Approximate values from a learned model for real and hypothetical materials (not first-principles results)

crystal; space group; system; method; remark; result
AlP/Al0.9375Ga0.0625As0.375P0.625 heterojunction, pseudomorphic on Ge0.875Sn0.125(001); -; -; ML-HSE06 + SOC; this method failed a lab check; band offset VBM(AlP) − VBM(Al0.9375Ga0.0625As0.375P0.625) -0.16 eV
GeP2; Pbam; Si on P's site; ML-DFT-HSE06; further charges may be stable; (-1/0) CTL above the VBM 0.77 eV
C18H34CoN4O14; P-1; -; ML-r2SCAN+rVV10; -; predicted VBM–CBM gap 1.78 eV
F3Au2Ga; #164; (0001) face; ML-DFT-r2SCAN; -; surface energy γ 0.25 J m-2
ZnSnP2; P1; (1-31) surface, from the bulk band edges; ML-DFT-r2SCAN; -; E_vac − E_VBM 5.26 eV
Ta6Sn21C14O14; #71; (001) face; ML-DFT-r2SCAN; -; work function φ 4.32 eV
Hf3MoAl8; #160; -; ML-DFT-r2SCAN; -; E_form -0.41 eV/atom
BaSr2Mo6O21; #4; -; ML-DFT-HSE06; -; ε_s 10.8
C6H18SSi2; #15; -; ML-DFT-r2SCAN; -; direction-averaged phonon thermal conductivity of the isotopically pure crystal at room temperature from the Boltzmann transport equation with r2SCAN 1.24 W m-1 K-1
non-crystalline Zr0.89Y0.11O1.94; -; -; ML-r2SCAN+rVV10; a learned potential made the glass; modulus of elasticity 138 GPa
non-crystalline Si0.45Mg0.34La0.21O1.56; -; -; an ML model of a learned potential; -; density (d) 3.62 g/cc
MnCr3Se8; #166; -; ML-r2SCAN+rVV10; -; plasma frequency 2.31 eV
Ti22Co4Pt3Rh3; #10; -; ML-DFT-r2SCAN; -; shear elastic modulus 72 GPa
Bi (0001)/1L phosphorene junction; -; -; ML-r2SCAN+rVV10; -; unrelaxed work of adhesion 0.36 J m-2
Os/6H-SiC (0001); -; -; ML-r2SCAN with HSE06 band edges; this method failed a lab check; n-type Schottky barrier height 1.89 eV
V2S2O9; P21/c; interstitial S, in the growth that favours it most; ML-r2SCAN with HSE06 band edges; further charges may be stable; formation energy with the Fermi level at midgap 3.38 eV
P4/nmm Ba2OTe(001) on Fm-3m Mg2Si(110); -; -; ML-r2SCAN+rVV10; this method failed a lab check; work of separation 0.43 J m-2
Pd3PtGe; #12; (10-1) face; ML-DFT-r2SCAN; -; r²SCAN ΔE_ads(H) -0.58 eV
Ba; #225; dilute Mg solute; ML-DFT-r2SCAN; -; solution enthalpy referenced to the pure solute element 0.40 eV
non-crystalline Si0.78Ti0.22O2; -; -; ML-r2SCAN+rVV10; a learned potential made the glass; modulus of elasticity 62 GPa
non-crystalline Ga0.53Ge0.25Se0.22; -; -; ML-r2SCAN+rVV10; a learned potential made the glass; modulus of elasticity 73 GPa
tetragonal MgSiAs2 (101) on top of hexagonal Co (0001); -; -; ML-r2SCAN+rVV10; this method failed a lab check; work of separation 2.17 J m-2
ScRh2Ga7; I4/mmm; -; ML-DFT-r2SCAN; -; bulk modulus 110 GPa
indium in gold at 750 K; -; -; ML-DFT-r2SCAN; -; free energy change per solute atom on segregation from the bulk to grain boundaries -0.24 eV
amorphous As35Sb10Te55; -; -; ML-DFT-HSE06; a learned potential made the glass; predicted E_gap (excl. tail states) 1.28 eV
Ge21Ga2B6; #225; germanium vacancy diffusion, path: the easiest; ML-r2SCAN on a learned potential's paths; -; diffusion barrier 0.69 eV
Cu2CdSiTe4; I-42m; Cu on Cd's site, in the growth that favours it most; ML-r2SCAN+rVV10 with HSE06 band edges; further charges may be stable; formation energy with the Fermi level at midgap -0.15 eV
KB4Cl3O3; #121; -; ML-DFT-r2SCAN; -; shear elastic modulus 8.5 GPa
bilayer Co(OH)2; -; -; ML-r2SCAN+rVV10; this method failed a lab check; work of separation 0.621 J m-2
α-Tl (0001) deposited on orthorhombic Ge2ON2 (110); -; -; ML-r2SCAN+rVV10 with HSE06 band edges; this method failed a lab check; n-type Schottky barrier height 1.92 eV
non-crystalline La0.12Sb0.31Te0.38Se0.19; -; -; ML-r2SCAN with HSE06's shift; "a learned potential made the glass; this method failed a lab check"; predicted E_g (Tauc) 1.02 eV
Al2Se2S7; #12; (001) face; ML-DFT-r2SCAN; -; E_vac − E_VBM 6.00 eV